Estimates, from a fitted model

Table. ML-estimated Debye temperature θ_D [kelvins].
Nd1 S2 Se1 = 242
barium aluminum sulfide (Fddd) = 291
Sn3 Sr1 = 196
As0.05CoSb0.95Ta0.8 = 335
As2 Ba5 O15 Ti2 = 386
Ba3 Co2 O6 = 303
LaSr0.3Ba0.7NiO4 = 362
BaBi2Pt = 163
Pt1 Si1 Tm1 = 280
Al2 Ba1 Pd5 = 267
As2 Eu1 Ge2 (P-3m1) = 253
Cu2 Sb4 Sr3 Zn1 = 246
C2 O2 Sr1 = 333
AsMgZr = 358
Ba2 Cu4 Ge2 O13 Ta2 = 344
La3 Pb1 Si1 = 199
Cu1 Ge1 = 330
Cl19 Cs6 Ge3 Rb1 = 139
Ca4 O10 Rh3 = 456
Ir0.58Rh0.324V0.036Se2 (Pa-3) = 235
Ba4 Co6 O18 Sr3 = 357
As2 Co1 Mn2 O2 Sr2 = 262
Ho3 Pt3 S4 = 224
CaP2H12CCl2O11 = 353
Mn0.88Nb3O1.74N2.26 = 470
B1 Ni2 Zr1 = 428
Ag1 S2 = 238
Sm2MnTe5O13Br2 = 245
Mo8C41 = 958
GdNiSi = 291
Nb1 Ni2 S1 = 335
Li0.285Ag0.015TaS2 = 254